Q: What does ML-r2SCAN+rVV10 give for the (112) surface of Tl5Se2I (space group I4/mcm) (from the bulk band edges)?
A: The ionization potential (IP) is 4.1 eV.

Task: estimate the ML-r2SCAN+rVV10 result for a (11-1)-oriented surface of monoclinic calcium thiocyanate (space group C2/c) (from the bulk band edges).
Answer: ionization potential (IP) 6.7 eV

Task: estimate the ML-r2SCAN result for a (130)-oriented surface of orthorhombic ZrY2O5 (space group Cmcm) (from the bulk band edges).
Answer: ionization potential (IP) 5.8 eV

Task: estimate the ML-HSE06 result for a (10-1)-oriented surface of monoclinic Cd2BiSbO6 (space group P2_1) (from the bulk band edges).
Answer: ionization potential (IP) 6.5 eV

Task: estimate the ML-r2SCAN result for the (31-1) surface of CsTl3Se2 (space group C2/m) (from the bulk band edges).
Answer: ionization potential (IP) 3.8 eV

Task: estimate the ML-r2SCAN result for the (10-14) surface of Y4Ti3O12 (space group R-3) (from the bulk band edges).
Answer: ionization potential (IP) 6.5 eV

Q: What does ML-HSE06 give for the (101) surface of CdIn2GeAs4 (space group I-42m) (from the bulk band edges)?
A: The ionization potential (IP) is 5.0 eV.

Q: What does ML-r2SCAN give for a (01-15)-oriented surface of rhombohedral B2P2O7F2 (space group R-3) (from the bulk band edges)?
A: The ionization potential (IP) is 9.7 eV.